Compound  Theory  Remark  Work of separation [J/m²]
Ba2ZrS4(001) [I4/mmm] with a ScAl3(110) [Pm-3m] overlayer  ML-r²SCAN+rVV10  this method failed a lab check  1.09
NaBr(100) [Fm-3m] with a HgCdO2(11-1) [C2/m] overlayer  ML-r²SCAN+rVV10  this method failed a lab check  0.44
NbAs2(001) [C2/m] with an ErAs(100) [Fm-3m] overlayer  ML-r²SCAN+rVV10  this method failed a lab check  1.89
Cmcm SrSn(010) on P63/mmc Pt2B(0001)  ML-r²SCAN+rVV10  this method failed a lab check  2.10